In0.0625Al0.9375As/In0.9375Al0.0625As0.5P0.5 on InP(001) | ML-HSE06+SOC (remark: this method failed a lab check) | conduction band offset (In$_{0.9375}$Al$_{0.0625}$As$_{0.5}$P$_{0.5}$ relative to In$_{0.0625}$Al$_{0.9375}$As) -0.53 eV
CuPd(110)–Co-terminated FeSi-structured CoSi(111) interface | ML-r²SCAN+rVV10 (remark: this method failed a lab check) | W$_{sep}$ 3.48 J m-2